Within ML-DFT (r2SCAN), the (112) surface of K2LiAsO4 (P21/c) is found to have an ionization energy of 5.1 eV.

TlTeF5 (Pnma, #62) was studied in ML-r2SCAN+rVV10, where its shear modulus equals 10 GPa.

Within ML-DFT (r2SCAN), Eu2TaTi2In2 (P3m1, #156) is found to have an E_f of -0.2 eV atom⁻¹.

Co3MgN (Pm-3m, #221) was studied in ML-DFT (r2SCAN), where its shear modulus equals 105 GPa.

Within ML-DFT (r2SCAN), KCuS2 (I4/mmm) is found to have a r2SCAN-calculated ε_inf of 6.8.

NbRh on ZnS(110) was studied in ML-DFT (r2SCAN), where its interface energy equals 0.8 J/m2.

Within ML-DFT (r2SCAN), Co3CdSb8 (P2/m) is found to have a predicted energy band gap of 0.0 eV.

HgAs2O6 (Pbcn) was studied in ML-r2SCAN+D4, where its shear modulus equals 53 GPa.

rhombohedral MgPSe3(0001) deposited on hexagonal Ru(0001) was studied in ML-r2SCAN+rVV10 (remark: this method failed a lab check), where its work of interfacial separation equals 2.0 J/m2.

CaAg9Bi2 (R-3m, #166) was studied in ML-DFT (PBEsol), where its shear modulus equals 24 GPa.

Within ML-DFT (r2SCAN), LaInN2 (P212121) is found to have an ε(0) of 23.

Within ML-DFT (r2SCAN), amorphous HfAlOxNy (Hf:Al = 89:11, O:N = 37:63) (remark: a learned potential made the glass) is found to have a dielectric constant κ (static) of 24.